Machine-learning estimates, not calculations

Q: What does ML-HSE06 hybrid DFT give for the N_i–Mg_C complex in 4H-SiC in P63mc (remark: shallow levels aren't counted)?
A: The double acceptor level (-1/-2) above Ev is 2.97 eV.

Task: estimate the ML-HSE06 hybrid DFT result for the Mn_i–C_Hf complex in ferroelectric orthorhombic HfO2.
Answer: pairing energy (energy cost of separating the pair) for C_Hf[-1] + Mn_i[0] → (C_Hf–Mn_i)[-1] 2.66 eV

Task: estimate the ML-HSE06 hybrid DFT result for Hf on Al's site next to Na on Al's site in α-Al2O3 in R-3c (remark: shallow levels aren't counted).
Answer: acceptor level (0/-1) above Ev 1.14 eV

Task: estimate the estimated HSE06 hybrid DFT result for Ca on Ga's site next to Y on Ga's site in wurtzite GaN in P63mc.
Answer: pairing energy (energy cost of separating the pair) for Ca_Ga[+1] + Y_Ga[0] → (Ca_Ga–Y_Ga)[+1] 0.07 eV